Surrogate-model predictions

{"formula": "tetragonal Ta2B(101) deposited on orthorhombic Ti6Ge5(011)", "xc": "ML-predicted r2SCAN+rVV10", "work of separation [J/m²]": 4.34}